{"formula": "Cd(0001) deposited on KBr(001)", "xc": "ML-r²SCAN+rVV10", "remark": "this method failed a lab check", "work of separation W_sep [J m⁻²]": 0.29}
{"formula": "Cd(0001) deposited on ZnO(11−20)", "xc": "ML-r²SCAN+rVV10", "remark": "this method failed a lab check", "work of separation W_sep [J m⁻²]": 0.85}
{"formula": "Pt3Sn(111) deposited on AlF3(01−12)", "xc": "ML-r²SCAN+rVV10", "remark": "this method failed a lab check", "work of separation W_sep [J m⁻²]": 0.34}
{"formula": "NiAl(110) on CaMoO4(001) (scheelite structure)", "xc": "ML-r²SCAN+rVV10", "remark": "this method failed a lab check", "work of separation W_sep [J m⁻²]": 0.63}
{"formula": "Sn(100) deposited on YSi(010)", "xc": "ML-r²SCAN+rVV10", "remark": "this method failed a lab check", "work of separation W_sep [J m⁻²]": 1.64}
{"formula": "Li(110) deposited on Sr-terminated SrHfO3(101)", "xc": "ML-r²SCAN+rVV10", "remark": "this method failed a lab check", "work of separation W_sep [J m⁻²]": 0.96}
{"formula": "Pb(001) deposited on Ta2Si(112)", "xc": "ML-r²SCAN+rVV10", "remark": "this method failed a lab check", "work of separation W_sep [J m⁻²]": 1.87}
{"formula": "Cu(001) deposited on C54-structured TiSi2(001)", "xc": "ML-r²SCAN+rVV10", "remark": "this method failed a lab check", "work of separation W_sep [J m⁻²]": 3.28}